Task: estimate the ML-DFT-r2SCAN result for Y4ScTlGa12 [Cmmm].
Answer: interband contribution to ε_2 at 1.5 eV 35.4

Q: What does ML-r2SCAN+rVV10 give for Cs2AgAuBr6 [Fm-3m]?
A: The interband contribution to ε_2 at 1.5 eV is 3.21.

Q: What does ML-DFT-r2SCAN give for monoclinic PdLa₃As₃ [C2/m, No. 12]?
A: The interband contribution to ε_2 at 1.5 eV is 12.4.

Task: estimate the ML-DFT-r2SCAN result for tetragonal ZrLaGe [I4/mmm, No. 139].
Answer: interband contribution to ε_2 at 1.5 eV 19.2

Task: estimate the ML-DFT-r2SCAN result for tetragonal AgIr₄Y₅ [P4/mmm, No. 123].
Answer: interband contribution to ε_2 at 1.5 eV 19.2

Q: What does ML-DFT-r2SCAN give for trigonal Hf₄Ca₂BN [P3̄m1, No. 164]?
A: The interband contribution to ε_2 at 1.5 eV is 17.0.

Q: What does ML-DFT-r2SCAN give for trigonal Ag₈In₂₁Mg₃ [P3̄, No. 147]?
A: The interband contribution to ε_2 at 1.5 eV is 38.5.

Q: What does ML-DFT-r2SCAN give for monoclinic Zr₃Ge₇Ir₂Pt [C2/m, No. 12]?
A: The interband contribution to ε_2 at 1.5 eV is 28.5.

Q: What does ML-DFT-r2SCAN give for tetragonal AlNi₃Ca₂Si₄ [P4̄m2, No. 115]?
A: The interband contribution to ε_2 at 1.5 eV is 14.0.

Q: What does ML-DFT-r2SCAN give for monoclinic Sn₃In₂Zn₅Y₁₀ [P2₁/m, No. 11]?
A: The interband contribution to ε_2 at 1.5 eV is 24.0.

Q: What does ML-DFT-r2SCAN give for orthorhombic Ga₆Zn₁₂YBa₂ [Cmmm, No. 65]?
A: The interband contribution to ε_2 at 1.5 eV is 36.6.

Q: What does ML-DFT-r2SCAN give for trigonal Pd₁₆In₉Mg₃La₆Sr₂ [P3̄m1, No. 164]?
A: The interband contribution to ε_2 at 1.5 eV is 14.3.

Task: estimate the ML-DFT-r2SCAN result for CaFe2C2 [I4/mmm].
Answer: interband contribution to ε_2 at 1.5 eV 17.9

Task: estimate the ML-DFT-r2SCAN result for monoclinic HfSc₂YN₄ [P2/m, No. 10].
Answer: interband contribution to ε_2 at 1.5 eV 0.311

Q: What does ML-DFT-r2SCAN give for tetragonal CuYSc₂ [P4mm, No. 99]?
A: The interband contribution to ε_2 at 1.5 eV is 19.5.

Task: estimate the ML-DFT-r2SCAN result for tetragonal Rh₃LaP [I4mm, No. 107].
Answer: interband contribution to ε_2 at 1.5 eV 29.9

Q: What does ML-DFT-r2SCAN give for orthorhombic Au₃AgSr₂ [Fmmm, No. 69]?
A: The interband contribution to ε_2 at 1.5 eV is 8.8.

Q: What does ML-DFT-r2SCAN give for monoclinic Sc₆Ba₃RbSb₂ [C2, No. 5]?
A: The interband contribution to ε_2 at 1.5 eV is 14.6.

Q: What does ML-DFT-r2SCAN give for monoclinic MgY₂Ge [P2₁/m, No. 11]?
A: The interband contribution to ε_2 at 1.5 eV is 16.6.

Task: estimate the ML-DFT-r2SCAN result for Hf6AuSb2 [P-62m].
Answer: interband contribution to ε_2 at 1.5 eV 26.5

Q: What does ML-DFT-r2SCAN give for orthorhombic NbPt₃Yb₃ [Cmcm, No. 63]?
A: The interband contribution to ε_2 at 1.5 eV is 25.7.

Q: What does ML-DFT-r2SCAN give for cubic Pt₄BiSn₂Ag₂Ca₂ [F4̄3m, No. 216]?
A: The interband contribution to ε_2 at 1.5 eV is 21.7.

Q: What does ML-DFT-r2SCAN give for trigonal Bi₂ThHf₄Sb₂P [P3m1, No. 156]?
A: The interband contribution to ε_2 at 1.5 eV is 21.2.

Q: What does ML-DFT-r2SCAN give for orthorhombic In₄PBi [Immm, No. 71]?
A: The interband contribution to ε_2 at 1.5 eV is 38.3.

Task: estimate the ML-DFT-r2SCAN result for orthorhombic Pd₄Mo₄Zr₉Ho₃ [Pmm2, No. 25].
Answer: interband contribution to ε_2 at 1.5 eV 31.5

Task: estimate the ML-DFT-r2SCAN result for rhombohedral Pt₉La₂Ba [R3̄m, No. 166].
Answer: interband contribution to ε_2 at 1.5 eV 33.4

Q: What does ML-DFT-r2SCAN give for tetragonal Zn₄Co₃Ru [P4/mmm, No. 123]?
A: The interband contribution to ε_2 at 1.5 eV is 26.8.

Task: estimate the ML-DFT-r2SCAN result for RuTeZnSn [Pmmm].
Answer: interband contribution to ε_2 at 1.5 eV 13.8

Q: What does ML-DFT-r2SCAN give for tetragonal NiCaBN [P4/nmm, No. 129]?
A: The interband contribution to ε_2 at 1.5 eV is 11.1.

Q: What does ML-r2SCAN+rVV10 give for orthorhombic CuNi₃Se₈ [Amm2, No. 38]?
A: The interband contribution to ε_2 at 1.5 eV is 23.9.

Q: What does ML-DFT-r2SCAN give for hexagonal Cr₃LaB₂ [P6/mmm, No. 191]?
A: The interband contribution to ε_2 at 1.5 eV is 26.1.

Task: estimate the ML-DFT-r2SCAN result for tetragonal Hg₂CuGeS₄ [I4̄2m, No. 121].
Answer: interband contribution to ε_2 at 1.5 eV 2.11